Rough figures, taken from calculations and perturbed at random

approximate HSE06 predicts that the nearest-neighbour configuration of a vacancy left by a missing O atom and a single Sr atom replacing Hf in m-HfO2 (remark: at or just beyond a band edge in HSE06) has a ε(-2/-3) above the valence band maximum of 5.89 eV.